Estimates for ideal, clean interfaces

compound  functional  remark  work of separation [J/m²]
Ti (0001) deposited on Ta₃N₅ (110)  ML-estimated r2SCAN+rVV10  this method failed its lab check  4.07
Cmcm ScGe(111) on R-3m CdCl2(0001)  ML-estimated r2SCAN+rVV10  this method failed a lab check: work of separation  0.32
TmIn₃ (100) [Pm3̄m]/Pt (100) [Fm3̄m]  ML-estimated r2SCAN+rVV10  -  4.41
IrF₃ (011̄2) [R3̄c]/AlN (101̄0) [P6₃mc]  ML-estimated r2SCAN+rVV10  -  1.83
P6/mmm TiB2(10-12) on Fm-3m CaO(100)  ML-estimated r2SCAN+rVV10  this method failed a lab check: work of separation  1.3
Fm-3m Rh(111) on Cmcm BaZnOS(010)  ML-estimated r2SCAN+rVV10  this method failed a lab check: work of separation  1.59
P63/mmc La(0001) on I4/m Nb5Te4(110)  ML-estimated r2SCAN+rVV10  -  1.71
Zn (0001) deposited on W₅Si₃ (101)  ML-estimated r2SCAN+rVV10  this method has passed no lab check, and failed one on pairs that react  2.65
MgB₂ (0001) [P6/mmm]/Al₂O₃ (0001) [R3̄c]  ML-estimated r2SCAN+rVV10  this method failed a lab check: work of separation  0.98
Mg(0001) on HfSi(111) (FeB structure)  ML-estimated r2SCAN+rVV10  this method has passed no lab check, and failed one on pairs that react  1.86
PtGe (001) [Pnma]/LaPd₃ (100) [Pm3̄m]  ML-estimated r2SCAN+rVV10  -  3.1
Mo₂N (001) [I4₁/amd]/Bi₄Se₃ (0001) [R3̄m]  ML-estimated r2SCAN+rVV10  -  1.51
PbTi₃O₇ (100) [P2₁/m]/Si (110) [Fd3̄m]  ML-estimated r2SCAN+rVV10  -  1.54
PbS (100) [Fm3̄m]/In₄Se₃ (010) [Pnnm]  ML-estimated r2SCAN+rVV10  -  0.26
Cu₂CdSnS₄ (001) [I4̄2m]/CaTiO₃ (010) [Pnma]  ML-estimated r2SCAN+rVV10  -  0.85
P63/mmc NiSb(10-10) on I4/mcm TlInSe2(211)  ML-estimated r2SCAN+rVV10  this method failed a lab check: work of separation  0.6
Pnnm CuSe2(101) on F-43m TiPtSn(110)  ML-estimated r2SCAN+rVV10  this method failed a lab check: work of separation  2.1
NdB₆ (111) [Pm3̄m]/TbAs (100) [Fm3̄m]  ML-estimated r2SCAN+rVV10  -  1.14
NbAu₂ (101̄0) [P6/mmm]/MnPS₃ (001) [C2/m]  ML-estimated r2SCAN+rVV10  this method failed a lab check: work of separation  2.04
Pm-3m ZrRu(100) on I4/mmm WSi2(101)  ML-estimated r2SCAN+rVV10  -  5
Ag (100) [Fm3̄m]/Sr₄As₂O (101) [I4/mmm]  ML-estimated r2SCAN+rVV10  this method failed a lab check: work of separation  1.04
TmTl (111) [Pm3̄m]/ThIr₅ (112̄1) [P6/mmm]  ML-estimated r2SCAN+rVV10  -  3.57
BaAg₂ (011) [Imma]/ZrSi (001) [Cmcm]  ML-estimated r2SCAN+rVV10  -  1.4
Fd-3m HfW2(100) on Cmcm ScSi(111)  ML-estimated r2SCAN+rVV10  -  4.01